A fitted model's guesses for known or invented materials

When the (010) surface of BaSb2Se4 in Cmcm is calculated with ML-r2SCAN+rVV10, the surface energy σ is 0.3 J/m^2.